# Neural-network predictions for possibly hypothetical materials

With ML-r²SCAN, we obtain for MgZr₅Pd₆ in Cmmm, no. 65 a density of 8.49 g/cm³.